Predictions of a model fitted to DFT for possibly hypothetical materials:

With ML-RPBE, we obtain for the (103) surface plane of Ca15Rh(O2)16 (I4/mmm, No. 139) an adsorption energy of atomic hydrogen at the GGA-RPBE level of -1.73 eV.